The room-temperature ML-estimated low-frequency dielectric constant for Na2OsW2O9 is approximately 15.